Estimated by a model fitted to DFT

We ran ML-r²SCAN+rVV10 on Nd2O2S(0001) (P-3m1) grown on RbDyO2(10-11) (R-3m) and found that its work of interfacial separation is 0.72 J m⁻².

We ran ML-r²SCAN+rVV10 on Os(0001) (P63/mmc) grown on TiO2(101) (P42/mnm) (remark: this method failed a lab check: work of separation) and found that its work of interfacial separation is 1.96 J m⁻².

We ran ML-r²SCAN+rVV10 on C2/m Ni3Sn4(100) on C2/m NbTe2(20-1) and found that its work of interfacial separation is 1.43 J m⁻².

When TiAl(001) (P4/mmm) grown on Hf5Te4(110) (I4/m) is calculated with ML-r²SCAN+rVV10, the work of interfacial separation is 2.34 J m⁻².

When CuGaO2(01-12) (R-3m) grown on CaWO4(001) (I41/a) is calculated with ML-r²SCAN+rVV10, the work of interfacial separation is 0.65 J m⁻².

When Ni3N(11-21) (P6322) grown on NbN(10-10) (P-6m2) is calculated with ML-r²SCAN+rVV10, the work of interfacial separation is 2.54 J m⁻².

We ran ML-r²SCAN+rVV10 on Gd2Sn2O7(110) (Fd-3m) grown on HfO2(100) (P42/nmc) and found that its work of interfacial separation is 1.78 J m⁻².

When Co2Si(100) (Pnma) grown on NiGe(011) (Pnma) is calculated with ML-r²SCAN+rVV10, the work of interfacial separation is 3.59 J m⁻².

When Pm-3n Mo3Si(110) on Pnma SrZrO3(001) is calculated with ML-r²SCAN+rVV10 (remark: this method failed a lab check: work of separation), the work of interfacial separation is 2.07 J m⁻².

When ErSb(100) (Fm-3m) grown on Ni3Si(111) (Pm-3m) is calculated with ML-r²SCAN+rVV10, the work of interfacial separation is 2.27 J m⁻².

When BaMg2P2(10-11) (P-3m1) grown on Bi2O2Se(112) (I4/mmm) is calculated with ML-r²SCAN+rVV10, the work of interfacial separation is 0.88 J m⁻².

When BaI2(001) (Pnma) grown on Nd2O2Se(0001) (P-3m1) is calculated with ML-r²SCAN+rVV10, the work of interfacial separation is 0.43 J m⁻².